Estimates for ideal, clean interfaces

ML-r2SCAN+rVV10 run on L12 NbIr3 (110) on top of tetragonal W5Si3 (110) finished: ideal work of separation (W_sep) = 5.34 J m⁻²
ML-r2SCAN+rVV10 run on hexagonal MoSe2 (0001) on top of orthorhombic TlAgTe (101) finished: ideal work of separation (W_sep) = 0.33 J m⁻²
ML-r2SCAN+rVV10 run on TiAl (101)/Pb-terminated PbTiO3 (100) (tetragonal perovskite structure) stack (remark: this method failed a lab check: a work of adhesion's change between two substrates) finished: separation work = 1.1 J m⁻²
ML-r2SCAN+rVV10 run on rhombohedral RbHoO2 (10-11) on top of rhombohedral RbDyO2 (10-11) finished: ideal work of separation (W_sep) = 1.68 J m⁻²
ML-r2SCAN+rVV10 run on rhombohedral PdCoO2 (0001) on top of rhombohedral CaCO3 (10-14) (remark: this method failed a lab check: work of separation) finished: ideal work of separation (W_sep) = 1.44 J m⁻²
ML-r2SCAN+rVV10 run on orthorhombic Ti6Ge5 (011) on top of α-Ga (001) finished: ideal work of separation (W_sep) = 2.49 J m⁻²
ML-r2SCAN+rVV10 run on P4/mmm MnPt(101) on C2/c CaAl4O7(100) (remark: this method failed a lab check: work of separation) finished: ideal work of separation (W_sep) = 0.92 J m⁻²
ML-r2SCAN+rVV10 run on hexagonal PdTe (10-10) on top of AlB2-type YSi2 (11-20) finished: ideal work of separation (W_sep) = 0.76 J m⁻²
ML-r2SCAN+rVV10 run on trigonal NiTe2 (0001) on top of bcc W (111) finished: ideal work of separation (W_sep) = 2.5 J m⁻²
ML-r2SCAN+rVV10 run on Cmcm ScSi(010) on R-3m RbHoS2(10-11) (remark: this method failed a lab check: work of separation) finished: ideal work of separation (W_sep) = 0.79 J m⁻²
ML-r2SCAN+rVV10 run on bcc W (110) on top of hexagonal CdS (10-10) (remark: this method failed a lab check: work of separation) finished: ideal work of separation (W_sep) = 1.97 J m⁻²
ML-r2SCAN+rVV10 run on cubic HfRu (100) on top of rutile IrO2 (110) finished: ideal work of separation (W_sep) = 6.05 J m⁻²
ML-r2SCAN+rVV10 run on Pm-3m MgAg(110) on Pnma SrRuO3(100) finished: ideal work of separation (W_sep) = 2.3 J m⁻²
ML-r2SCAN+rVV10 run on fcc Rh (111) on top of orthorhombic Gd3GaO6 (110) (remark: this method failed a lab check: work of separation) finished: ideal work of separation (W_sep) = 1.5 J m⁻²
ML-r2SCAN+rVV10 run on cubic Fe3O4 (100) on top of PbFCl-type LaSF (001) (remark: this method failed a lab check: work of separation) finished: ideal work of separation (W_sep) = 1.1 J m⁻²
ML-r2SCAN+rVV10 run on Pm-3m Ni3Si(100) on I4/m Zr5Te4(110) finished: ideal work of separation (W_sep) = 2.54 J m⁻²
ML-r2SCAN+rVV10 run on tetragonal WSi2 (001) on top of tetragonal Ba2SnO4 (001) (remark: this method failed a lab check: work of separation) finished: ideal work of separation (W_sep) = 1.14 J m⁻²
ML-r2SCAN+rVV10 run on Fd-3m ScNi2(100) on P-3m1 CaZn2P2(0001) (remark: this method failed a lab check: work of separation) finished: ideal work of separation (W_sep) = 2.76 J m⁻²
ML-r2SCAN+rVV10 run on cubic LaMg (100) on top of cubic RuSi (110) (remark: this method failed a lab check: work of separation) finished: ideal work of separation (W_sep) = 3.14 J m⁻²
ML-r2SCAN+rVV10 run on Re (0001)/Y2SiO5 (−111) (X2 oxyorthosilicate structure) stack (remark: this method failed a lab check: a work of adhesion's change between two substrates) finished: separation work = 1.23 J m⁻²
ML-r2SCAN+rVV10 run on P-62m TaN(11-20) on Pm-3m YbIn(111) finished: ideal work of separation (W_sep) = 2.08 J m⁻²
ML-r2SCAN+rVV10 run on cubic Cu3Au (100) on top of cubic HfB12 (100) finished: ideal work of separation (W_sep) = 3.85 J m⁻²
ML-r2SCAN+rVV10 run on hexagonal Ho (10-10) on top of cementite-type Cr3C (001) finished: ideal work of separation (W_sep) = 3.94 J m⁻²
ML-r2SCAN+rVV10 run on fcc Al (111) on top of chalcopyrite CuBS2 (110) (remark: this method failed a lab check: work of separation) finished: ideal work of separation (W_sep) = 0.63 J m⁻²